Formula & Space group & Method & Remark & Result \\
\hline
Be0.6Ge0.4O1.2N0.13/gallium nitride & - & ML-r²SCAN with hybrid band edges & a learned potential made the glass; this method failed a lab check & conduction band offset (insulator relative to the semiconductor) 1.68 eV \\
barium zinc molybdenum nitride Ba2Zn3Mo2N7 & P6/mmm, No. 191 & ML-DFT (r2SCAN) & - & incompressibility 122 GPa \\